Approximate values from a learned model for materials that may not exist (not calculations):

Q: What does ML-r2SCAN+rVV10 give for barium stannate (110) with an iridium(100) overlayer, lattice match 3 (remark: this method failed a lab check)?
A: The interface separation energy is 2.07 J/m².

Q: What does ML-r2SCAN+rVV10 give for aluminum(100) with a Cu<sub>3</sub>Al(100) overlayer, lattice match 4 (remark: this method failed a lab check)?
A: The interface separation energy is 2.75 J/m².

Q: What does ML-r2SCAN+rVV10 give for P63/mmc Li3As(0001) on C2/m Ga4GeO8(20-1) (remark: this method failed a lab check)?
A: The interface separation energy is 0.78 J/m².

Q: What does ML-r2SCAN+rVV10 give for Ba<sub>3</sub>P<sub>2</sub>O<sub>8</sub>(0001) with a tantalum(111) overlayer (remark: this method failed a lab check)?
A: The interface separation energy is 0.94 J/m².